Estimates, from a fitted model

# ML-estimated fundamental gap [eV]; ML-estimated coefficient of linear thermal expansion [10⁻⁶/K]
CsLi$_{0.3}$W$_{1.7}$O$_{6}$ (Fd$\bar{3}$m): 3.59 13.6
Mg$_{0.09}$Ga$_{1.91}$O$_{3}$: 5.08 6.6
MgGeAs$_{2}$: 1.49 5.2
Cd$_{2}$Cu$_{3}$In$_{3}$S$_{7.9}$Se$_{0.1}$ (F$\bar{4}$3m): 1.62 7.5
KBeAsO$_{4}$: 5.75 16.6
K$_{4}$Hg$_{3}$S$_{9}$N$_{12}$C$_{11}$: 3.67 25.3
Tl4NaSe4 (F-43c): 0.97 25.4
DyTaSe$_{4}$: 0.90 10.9
Gd(BiS$_{2}$)$_{3}$: 0.93 14.4
AgSmGe$_{2}$O$_{6}$: 3.26 7.4
Cu$_{8}$SnTe$_{6}$: 0.63 14.8
Lu$_{0.12}$Te$_{4}$Tm$_{1.88}$Zn: 0.94 11.7
InSbOBr4: 2.81 24.6
CsO$_{3}$YbZn: 3.69 13.2
Ba$_{2}$SiSe$_{4}$: 3.00 16.7
CaY2Se4: 2.38 11.3
HoTaO$_{3}$: 1.33 7.7
CdCu$_{2}$SiSe$_{4}$: 1.93 9.6
Rb$_{3}$Y$_{0.99}$Ce$_{0.01}$V$_{2}$O$_{8}$: 3.63 19.4
Na$_{2}$HgSi$_{2}$S$_{6}$ (Cc): 2.93 16.0
Tm2V2SnSe10: 0.56 12.9
CsNaTl4Mo3O12: 3.55 27.3
Ge$_{4}$Sb$_{4}$Rh: 0.57 10.8
La$_{1.3}$Ti$_{0.7}$O$_{2.28}$N$_{0.66}$: 2.40 11.0
Cs$_{2}$Si(AsSe$_{3}$)$_{2}$: 1.83 29.1
Ga$_{3.6}$Al$_{0.4}$CO$_{4}$: 4.01 4.3
Tl$_{1.69}$Ag$_{0.31}$ZnSnSe$_{4}$: 1.37 12.7
CaSb2MoO7: 3.24 14.0
Pr$_{3}$FeO$_{6}$: 2.68 9.0
HgSe$_{4}$Yb$_{2}$: 1.38 9.6
Ni$_{0.5}$Zn$_{1.5}$Te$_{3}$O$_{8}$: 3.54 14.3
Rb$_{0.4}$Cs$_{0.6}$LiSe: 3.21 31.1